1. Ba4ZnAg3F13 (space group C2/c): ML-DFT-r2SCAN estimated smallest valence-to-conduction band separation at the same k-point 2.96 eV
2. K3Ga2As3 (space group P21/m): ML-r²SCAN+rVV10 average acoustic velocity 2.26 km/s
3. Li2ZnF4 (space group I-42m): ML-r²SCAN+rVV10 electron DOS mass mde 0.66 m₀
4. ZnSr2WN4 (space group Pmn21): ML-DFT-r2SCAN net spin moment 0.000 μ_B/atom
5. K4GeSe4 (space group P-43n): ML-r²SCAN+rVV10 shifted to the HSE06 gap optical absorption edge at 10 μm⁻¹ (direct transitions only) 3.68 eV
6. RbNa2Y2Ag3Cl12 (space group C2/m): ML-r²SCAN shifted to the HSE06 gap n at 589 nm 1.76
7. SnAs4Se8 (space group F-43m): ML-r²SCAN+rVV10 and r²SCAN total infrared intensity 4469 km/mol
8. P63mc BeO(0001)A on Fd-3m C(110), fit 2: ML-r²SCAN+rVV10 with HSE06 band edges Ec(BeO) - Ec(C) 1.81 eV